Estimates, from a fitted model

For each compound: ML-estimated band gap [eV]; ML-estimated bulk modulus [GPa]; ML-estimated Debye temperature [K]; ML-estimated melting point [K]
zirconium tin sulfide (ZrSnS4) (Cmc21) is 1.8 34.9 250 1300
strontium gallium sulfide (SrGa2S4) is 4.0 40.9 290 1400
BaFeBrO2 is 2.3 53 240 1400
tin chloride (SnCl4) is 4.6 8.1 130 290
Y2Zr2O5Mo0.05S1.95 is 3.0 137 460 2300
RbNb3(SO6)2 is 3.4 46.8 350 1100
Pt2As2Se5 is 1.0 42.1 190 960
lithium lanthanum sulfide (LiLaS2) is 3.1 54 310 1700
Cu1.65Ag0.35ZnSnS4 is 1.5 68 290 1200
barium indium vanadium oxide (Ba4In5.96V0.04O13) is 2.8 114 330 1800
Na6Zn8SiSe13 is 2.7 37.7 220 1200
K2PdBr2.3Cl1.7 is 1.7 13.9 160 730
As0.4P0.6 is 0.21 29.4 270 920
Gd4MnTe4O3 is 1.3 60 210 1800
V2SiTeSe4 is 0.55 49.8 230 1200
Ca2B6H4S13 is 3.6 22.2 280 720
Sr3Se3BrO8 is 4.3 48.7 280 1200
cesium indium oxide (CsInO2) is 3.5 64 250 1600
lithium aluminum sulfide (LiAl2S4) is 3.7 50.0 390 1200
GeBCNH3Cl3 is 4.2 9.6 200 390
Pd3Ga4P6H12S30 is 2.3 18.2 240 720
Cd0.27Ca0.73O (Fm-3m) is 4.1 120 520 2300
GaSb0.12As0.88 is 1.1 71 330 1300
Li0.2Tl0.8LuSe2 is 1.6 43.4 180 1500
Mn3Zn5Se7S is 2.7 57 250 1500
In0.9Ga0.1Ag1.75Sb5.75Se11 is 1.0 33.6 170 810
praseodymium oxide (Pr2O5) is 2.9 144 390 2000
thallium potassium indium selenide (Tl0.8K0.2InSe2) (I4/mcm) is 1.5 23.7 150 980
ScCu(PSe3)2 is 1.5 32.9 190 1100
Cs4HgI6 is 3.3 9.8 85 730
Cs2CdGeTe4 (I-42m) is 1.4 15.4 120 940
BiON0.72I0.28 is 1.6 63 200 1100